compound  symmetry  method  average interband ε₂ between 800 and 2500 nm
ordered Mg14.5Zn1.5Ag19  I4/mmm  ML-r²SCAN  25.4